Machine-learned estimates follow: all values approximate what the named method would give, and none is a calculation or measurement. Some random noise has been added.

This section concerns one Li atom in an interstitial position held at a complex of one vacancy and three Mg on adjoining lattice sites in Ge, whose sequential binding energy (energy with which the preformed neutral cluster holds one further neutral interstitial) in surrogate HSE06 is about 1.6 eV.
The interfacial segregation energy for a single Bi atom replacing Si at the interface of SiGe(001) with an overlayer of W (remark: an idealized interface), according to surrogate r2SCAN, is -0.8 eV.
Going by surrogate HSE06, the binding energy (separated minus paired, all defects neutral) for Ge with Br occupying one Ge site sitting right next to the Ag_i defect should be 2.16 eV.
Result for an overlayer of Ir(111) on baddeleyite-type HfO2(111) with Cl at an areal density of 8.2 nm^-2 at the buried interface (remark: not checked against measurements), surrogate r2SCAN level, relaxed work of separation (impurity left on the energetically preferred surface): 0.11 J/m2.
The binding energy that surrogate HSE06 assigns to Ge containing one O atom in an interstitial position and one Mn atom in an interstitial position as nearest neighbours (remark: all defects neutral) is about 0.7 eV.
We consider the defect in silicon made by adding the Hf interstitial to the vacancy-dopant cluster Zn4V, for which the surrogate HSE06 interstitial binding energy (relative to the existing neutral cluster and a distant neutral interstitial, positive if bound) is 2.3 eV.
Applied to Mg(0001) deposited over O at 7.2 atoms per nm² on B-ended ScB2(11-21) (aluminium diboride structure) (remark: this method has passed no lab check, and failed one on pairs that react), surrogate r2SCAN+rVV10 gives the work of adhesion (energy per area to part the interface into relaxed surfaces, leaving the impurity where the energy is lower) as about 2.2 J/m2.
Surrogate r2SCAN segregation energy (dopant energy at the best interface site minus that inside the semiconductor) for the Ni interstitial at an interface site in the Ni2In/Ge(110) stack (remark: an idealized interface): -2.15 eV.
Within surrogate HSE06, the pair stabilization energy (energy saved by combining two neutral defects into a neutral complex) for silicon containing a substitutional Ag atom and Ge on a host lattice site as nearest neighbours comes to 0.04 eV.
The surrogate HSE06 number for the neutral-state binding energy of a complex of interstitial Sc and As at a site normally held by O at nearest-neighbour separation in ZrSiO4 is 4.48 eV.
Within the surrogate HSE06 approximation, the pairing energy (isolated neutral defects minus neutral pair, positive if bound) for one Nb atom in an interstitial position and a single Bi atom replacing Ga in adjacent positions in the zinc-blende GaSb lattice takes the value 0.5 eV.
